Calculated results with some random noise added

hafnium orthosilicate (HfSiO₄) in I4₁/amd, tetragonal, complex formed by a substitutional Al impurity at the Si site and a substitutional Al impurity at the Si site / approximate DFT-HSE06 (remark: the host may rearrange around Al_Si–Al_Si(+2); the host may rearrange around Al_Si–Al_Si(+1)) / trap depth E_c − E_t (2+/+) 7.03 eV